# ML estimates for real and hypothetical materials (not first-principles results)

We ran ML-r2SCAN+rVV10 with HSE06 band edges on Fm-3m ScSe(100) on P63/m Si3N4(0001) (remark: this method failed a lab check) and found that its electron barrier is 3.75 eV. We ran ML-r2SCAN+U on CaLaCoCdO6 (space group Pc) and found that its energy of formation is -2.18 eV per atom. When the (118) facet of TaGa<sub>2</sub> (space group I4<sub>1</sub>/amd) is calculated with ML-r2SCAN, the surface energy is 1.27 J/m². We ran an ML model of a dielectric-dependent hybrid with spin–orbit coupling on SrHf0.5Ti0.5O3/BiGaO3 on NdGaO3(001) (remark: this method failed a lab check) and found that its hole barrier from the first layer into the second is -1.14 eV.